Surrogate-model predictions

We ran estimated r2SCAN+rVV10 on Pm-3m YPd3(100) on Fm-3m BaS(100) (remark: this method failed a lab check: work of separation) and found that its interfacial work of separation is 1.21 J m-2.
When the Pd<sub>2</sub>Ge(10-10)/t-ZrO<sub>2</sub>(100) interface is calculated with estimated r2SCAN+rVV10 (remark: this method failed a lab check: work of separation), the interfacial work of separation is 1.21 J m-2.
When the Sc<sub>2</sub>C(10-10)/BaPdS<sub>2</sub>(010) interface is calculated with estimated r2SCAN+rVV10 (remark: this method failed a lab check: work of separation), the interfacial work of separation is 2.01 J m-2.
We ran estimated r2SCAN+rVV10 on the NbAu<sub>2</sub>(10-11)/TbMg(100) interface and found that its interfacial work of separation is 3.28 J m-2.
When the Sb(0001)/Sb<sub>2</sub>TeSe<sub>2</sub>(0001) interface is calculated with estimated r2SCAN+rVV10 (remark: this method failed a lab check: work of separation), the interfacial work of separation is 0.36 J m-2.
When the Cu(110)/NbRh<sub>3</sub>(110) interface is calculated with estimated r2SCAN+rVV10, the interfacial work of separation is 3.85 J m-2.
We ran estimated r2SCAN+rVV10 on the Ba<sub>2</sub>Nb<sub>5</sub>O<sub>9</sub>(001)/ScAs(100) interface and found that its interfacial work of separation is 1.12 J m-2.
When Pm-3m YZn(110) on Fm-3m ThGe(100) is calculated with estimated r2SCAN+rVV10, the interfacial work of separation is 1.87 J m-2.
We ran estimated r2SCAN+rVV10 on the Pd<sub>4</sub>S(110)/W<sub>2</sub>B(001) interface and found that its interfacial work of separation is 4.81 J m-2.
When Fm-3m Al(110) on R-3m KYS2(10-14) is calculated with estimated r2SCAN+rVV10 (remark: this method failed a lab check: work of separation), the interfacial work of separation is 0.7 J m-2.
We ran estimated r2SCAN+rVV10 on the Ti<sub>5</sub>Si<sub>4</sub>(001)/TiIr<sub>3</sub>(111) interface and found that its interfacial work of separation is 4.38 J m-2.
We ran estimated r2SCAN+rVV10 on the Zr<sub>2</sub>Si(001)/Mg(0001) interface and found that its interfacial work of separation is 2.16 J m-2.